Estimates from a network trained on simulations for known or invented materials.

compound; space group; theory; result
Ge₂Li₄N₆Sr₃; C2/m; ML-HSE; high-frequency dielectric constant 4.80
Ge₂PbTe₃; Cmc2₁; ML-r²SCAN; optical dielectric constant calculated with r2SCAN 19.7
BiHO₁₂P₄; P-1; ML-HSE; high-frequency dielectric constant 2.75
AgHg₂InO₄; Pmn2₁; ML-r²SCAN; high-frequency dielectric constant 7.95
Mg₂MnO₇Te₂; P-42₁m; ML-HSE06, on the structure from r2SCAN+U; high-frequency dielectric constant 3.38
AgLiNd₄O₈; Cmmm; ML-HSE; high-frequency dielectric constant 4.68
LiPbUS4; Imma; ML-r²SCAN; optical dielectric constant calculated with r2SCAN 7.16
O₉Pr₂Ti₃; Pnma; ML-r2SCAN and HSE06; high-frequency dielectric constant 5.24
orthorhombic benzene (C₆H₆); -; ML-r²SCAN; high-frequency dielectric constant 2.68
C16H28N2O16S2; P-1; ML-HSE; high-frequency dielectric constant 2.60
Fe₂GaO₆V; Pna2₁; ML-r2SCAN+U and HSE06; high-frequency dielectric constant 5.07
C₄H₈CdO₆; P2₁/c; ML-HSE; high-frequency dielectric constant 2.47
BiVO₄ (bismuth vanadate); I4₁/amd; ML-r²SCAN; high-frequency dielectric constant 5.35
LiSCN (lithium thiocyanate); Pnma; ML-r2SCAN and r2SCAN+rVV10; high-frequency dielectric constant 3.15
Br₆Mn₄Se; Imm2; ML-HSE; high-frequency dielectric constant 4.01
BBi₃Cr₄Cs₄O₂₀; Pbcm; ML-r²SCAN; high-frequency dielectric constant 3.55
ordered CaTe₀.₁₂₅S₀.₈₇₅; Fm-3m; ML-r²SCAN; high-frequency dielectric constant 4.75
CaCN2; R-3m; ML-r²SCAN; optical dielectric constant calculated with r2SCAN 3.20
Ca6N3I2H; Cm; ML-r²SCAN; optical dielectric constant calculated with r2SCAN 4.99
Hf₂Lu₆Mg₃O₁₈Ti; P-42m; ML-HSE; high-frequency dielectric constant 3.64
Bi₂Ca₂Sr; P-3m1; ML-r2SCAN and r2SCAN+rVV10; high-frequency dielectric constant 8.1
Ga₆O₁₃Sr₄; I-43m; ML-HSE; high-frequency dielectric constant 2.72
As₈BaCl₆GeO₁₂; P2/m; ML-HSE; high-frequency dielectric constant 3.33
As₂CuO₆; C2/m; ML-r2SCAN and HSE06; high-frequency dielectric constant 3.91
Ca₅Te₉Tl₂Tm₂; C2; ML-r²SCAN; optical dielectric constant calculated with r2SCAN 7.46
K₃Np₂S₆Tl; C2/m; ML-r2SCAN and r2SCAN+rVV10; high-frequency dielectric constant 6.05
As₄Mg₄Ni₂O₂₁V₂; Iba2; ML-HSE; high-frequency dielectric constant 3.63
BaLa2O4; P21/m; ML-r²SCAN; optical dielectric constant calculated with r2SCAN 3.92
MoO₆SbSr; P-31c; ML-HSE; high-frequency dielectric constant 3.87
H₁₈Li₃N₉Y₂; R-3c; ML-HSE; high-frequency dielectric constant 2.70
AcMn₂O₂; I4₁/amd; ML-HSE; high-frequency dielectric constant 7.20
RuMnSn2O6; R3; ML-r2SCAN+U and HSE06; high-frequency dielectric constant 5.41